Rough figures, taken from calculations and perturbed at random

With approximate hybrid DFT (HSE06), we obtain for the Be$_{Al}$–Be$_{Al}$ pair in w-AlN (remark: the host may rearrange around Be_Al–Be_Al(+1)) a transition level (+/−) above E$_v$ of 1.12 eV.

Calculations on the H$_{i}$–V$_{Zr}$ pair in monoclinic ordered Hf$_{0.5}$Zr$_{0.5}$O$_2$ (#7) (an ordered alloy) with approximate hybrid DFT (HSE06) (remark: v_Zr can rearrange into a lower defect) yield a binding energy E$_b$ for (V$_{Zr}$–H$_{i}$)[−] formed from V$_{Zr}$[2−] + H$_{i}$[+] (positive means attraction) of 1.83 eV.